Surrogate-model predictions

With surrogate r2SCAN+rVV10, we obtain for W(110) (Im-3m) covered by Pd₅B₂(100) (C2/c) an ideal work of separation (W_sep) of 4.5 J/m².

With surrogate r2SCAN+rVV10, we obtain for BaGeO₃(001) (P2₁2₁2₁) covered by InGaO₃(0001) (P6₃/mmc) an ideal work of separation (W_sep) of 1.22 J/m².

Calculations on LaCuOSe(102) (P4/nmm) covered by NiSb(10-11) (P6₃/mmc) with surrogate r2SCAN+rVV10 (remark: this method failed a lab check: work of separation) yield an ideal work of separation (W_sep) of 1.41 J/m².

Calculations on WC(10-11) (P-6m2) covered by CrB(111) (Cmcm) with surrogate r2SCAN+rVV10 yield an ideal work of separation (W_sep) of 4.33 J/m².

With surrogate r2SCAN+rVV10, we obtain for Cr₅B₃(001) (I4/mcm) covered by YRh₂(100) (Fd-3m) an ideal work of separation (W_sep) of 4.47 J/m².

Calculations on Ir(100) (Fm-3m) covered by InBi(001) (P4/nmm) with surrogate r2SCAN+rVV10 yield an ideal work of separation (W_sep) of 3.08 J/m².

With surrogate r2SCAN+rVV10, we obtain for SrHg(110) (Pm-3m) covered by Hf₂S(0001) (P6₃/mmc) an ideal work of separation (W_sep) of 2.09 J/m².

With surrogate r2SCAN+rVV10, we obtain for Pm-3m LaPd3(111) on R-3m Bi2Te3(0001) (remark: this method failed a lab check: work of separation) an ideal work of separation (W_sep) of 1.15 J/m².

With surrogate r2SCAN+rVV10, we obtain for LaYO₃(100) (Pnma) covered by Nb₃Si₂(110) (P4/mbm) (remark: this method failed a lab check: work of separation) an ideal work of separation (W_sep) of 2.01 J/m².

Calculations on Cu₃Au(100) (Pm-3m) covered by IrO₂(100) (P4₂/mnm) with surrogate r2SCAN+rVV10 yield an ideal work of separation (W_sep) of 2.6 J/m².

Calculations on BeS(110) (F-43m) covered by ErAuSn(110) (F-43m) with surrogate r2SCAN+rVV10 yield an ideal work of separation (W_sep) of 1.11 J/m².

With surrogate r2SCAN+rVV10, we obtain for ZrTe(10-10) (P-6m2) covered by RuO₂(101) (P4₂/mnm) an ideal work of separation (W_sep) of 0.47 J/m².

Calculations on the Rh(001)/C(001) (diamond structure) interface with surrogate r2SCAN+rVV10 (remark: this method failed its lab check) yield a separation work of 4.01 J/m².

With surrogate r2SCAN+rVV10, we obtain for the Sr(001)/InTaO₄(010) (wolframite type) interface (remark: this method failed a lab check: a work of adhesion's change between two substrates) a separation work of 2.23 J/m².

Calculations on Zr₅Te₄(110) (I4/m) covered by Ti(10-10) (P6₃/mmc) with surrogate r2SCAN+rVV10 yield an ideal work of separation (W_sep) of 2.29 J/m².

Calculations on Na(100) (Im-3m) covered by Ni₃B(010) (Pnma) with surrogate r2SCAN+rVV10 yield an ideal work of separation (W_sep) of 1.73 J/m².